ML-r2SCAN meta-GGA gives monoclinic Ta$_{5}$Nb$_{5}$Rh$_{2}$(20-1) surface (C2/m) a specific surface energy of 2.68 J/m2. ML-HSE06 hybrid DFT predicts that C10H6AgNO2 (P-1) has a predicted E$_{gap}$ of 3.11 eV. ML-HSE06 + SOC predicts that the InAs/In$_{0.1875}$Al$_{0.0625}$Ga$_{0.75}$Sb heterojunction on GaAs(110) (remark: this method failed a lab check) has a valence band offset of InAs with respect to In$_{0.1875}$Al$_{0.0625}$Ga$_{0.75}$Sb of -0.80 eV. ML-r2SCAN meta-GGA gives Y4Al3NiIrRh5 (P4/mmm) a shear modulus of elasticity of 59 GPa. ML-r2SCAN+rVV10 with HSE06 band edges gives trigonal PtSe$_{2}$ (0001)/perovskite LaRhO$_{3}$ (001) (remark: this method failed a lab check) an n-type Schottky barrier of 1.11 eV. ML-r2SCAN+rVV10 with HSE06 band edges gives the cubic CdSe (110)/orthorhombic InSbS$_{3}$ (001) interface a valence band offset of CdSe with respect to InSbS$_{3}$ of 0.52 eV. ML-r2SCAN+rVV10 with HSE06 band edges predicts that Fm-3m CaTe(100) on Pn-3m Cu2O(110) has a valence band offset of CaTe with respect to Cu$_{2}$O of 0.39 eV. ML-r2SCAN+rVV10 predicts that columbite MgNb$_{2}$O$_{6}$ (010) covered by tetragonal CdZnTe$_{2}$ (100) [zincblende (110)] (remark: this method failed a lab check) has a work per unit area to separate the interface into two free surfaces of 0.39 J/m2. ML-r2SCAN+rVV10 predicts that the (010) surface of Li2ZnI4 (Pmn21) (from the bulk band edges) has an ionization potential of 6.74 eV. ML-HSE06 + SOC gives the Si$_{0.21875}$Ge$_{0.78125}$/AlAs$_{0.6875}$P$_{0.3125}$ heterojunction on Si$_{0.75}$Ge$_{0.25}$(001) (remark: this method failed a lab check) a valence band offset of Si$_{0.21875}$Ge$_{0.78125}$ with respect to AlAs$_{0.6875}$P$_{0.3125}$ of 1.15 eV. ML-r2SCAN+rVV10 with HSE06 band edges predicts that the rhombohedral AgInO$_{2}$ (01-12)/tetragonal LaOF (100) interface, lattice match 2 has a valence band offset of AgInO$_{2}$ with respect to LaOF of 0.87 eV. ML-r2SCAN meta-GGA predicts that LaPdSi (P63/mmc) has a predicted E$_{gap}$ of 0.00 eV.